Estimates from a network trained on simulations (not simulated directly):

With ML-r2SCAN+rVV10, we obtain for amorphous P41Te33Si17Sr9 oxide (remark: a learned potential made the glass) a formation energy relative to the pure elements of -2.09 eV/atom.
With ML-r2SCAN with HSE06 band edges, we obtain for an IrGe contact to gallium nitride (0001) (remark: this method failed a lab check) a φBn of 1.27 eV.
Calculations on Na₃O₆SbSr₂ [No. 2] with ML-r²SCAN yield a mh* of 8.1 mₑ.
With ML-r2SCAN+U and HSE06, we obtain for Co₃O₁₆P₄ [No. 14] an ε∞ of 5.09.
With ML-r2SCAN+rVV10, we obtain for amorphous (La₂O₃)₀.₈₆₈(SiO₂)₀.₁₁₃(Al₂O₃)₀.₀₁₉ (remark: a learned potential made the glass) a modulus of elasticity of 78 GPa.
Calculations on CsRbSe [Pnma] with ML-r2SCAN+rVV10 yield a predicted bandgap energy of 2.55 eV.
Calculations on the junction between In₀.₉₃₇₅Ga₀.₀₆₂₅As₀.₅₆₂₅Sb₀.₄₃₇₅ and In₀.₁₈₇₅Al₀.₈₁₂₅As₀.₁₂₅Sb₀.₈₇₅ grown on In₀.₁₂₅Ga₀.₈₇₅Sb(110) with ML-HSE06 with spin–orbit coupling (remark: this method failed a lab check) yield a barrier height for holes going from In₀.₉₃₇₅Ga₀.₀₆₂₅As₀.₅₆₂₅Sb₀.₄₃₇₅ to In₀.₁₈₇₅Al₀.₈₁₂₅As₀.₁₂₅Sb₀.₈₇₅ of 0.18 eV.
Calculations on B on N's site in Mg4P6N12S [I-43m] with ML-HSE06 (remark: further charges may be stable) yield a (0/+) donor level above the valence band of 2.03 eV.
With ML-r2SCAN with hybrid band edges, we obtain for amorphous Ta0.6Tm0.4O2.1 on GaN (remark: a learned potential made the glass; this method failed a lab check; 4f levels left out) a conduction-band offset ΔEc (Ta₀.₆Tm₀.₄O₂.₁ relative to GaN) of 1.56 eV.
Calculations on B₃BeKO₆ [No. 33] with ML-r²SCAN yield a r2SCAN-calculated ε_inf of 2.33.
Calculations on Cd on AlP(110) with ML-r²SCAN yield an interface energy per unit area of 0.87 J/m².
With ML-r²SCAN, we obtain for HfZr5Al3 [P63/mcm] a ħω_p of 3.14 eV.
Calculations on a (0001)-oriented surface of Cs₂Ge₃Te₄ [No. 147] with ML-r²SCAN yield a VBM depth below vacuum of 3.39 eV.
With ML-DD-RSH-CAM, we obtain for Ag on Sb's site in KW2SbO8 [P-1] (remark: further charges may be stable) a (0/+) donor level above the valence band of 1.34 eV.
Calculations on B₃SeSn₄ [No. 65] with ML-PBEsol yield a predicted bandgap energy of 0.00 eV.
With ML-r²SCAN, we obtain for BaPt₄Sm [No. 216] a shear modulus G of 53 GPa.
With ML-RPBE, we obtain for a (100)-oriented surface of AlPt₂Y [No. 4] an energy of adsorption of CO (GGA-RPBE) of -1.13 eV.
With ML-r²SCAN, we obtain for LiPd₂Sr₅ [No. 139] a formation energy from the elements of -0.29 eV/atom.
With ML-r²SCAN, we obtain for a neutral O vacancy in selenium(VI) oxide [No. 113] (at the O-rich extreme) a formation enthalpy of 0.48 eV.
Calculations on Mg12Zn3CsSe16 [R3m] with ML-r²SCAN yield a predicted bandgap energy of 0.00 eV.
Calculations on Ge₂In₂O₈Sr [No. 64] with ML-r2SCAN+rVV10 yield a shear modulus G of 35.0 GPa.
Calculations on monolayer palladium diselenide supported on graphite with ML-r2SCAN+rVV10 with HSE06 band edges (remark: this method failed a lab check) yield a φBn of 0.99 eV.
Calculations on CaCo3O4 [Pm-3n] with ML-r²SCAN yield a bulk modulus K of 165 GPa.
With ML-r²SCAN, we obtain for the Ba impurity in W at T = 400 K a free energy of solute segregation to grain boundaries of -3.05 eV.